Output of a DFT surrogate for materials that may not exist.

Q: What does ML-PBEsol give for Cs3SrBiPO7 (space group Pnma)?
A: The formation energy is -1.99 eV/atom.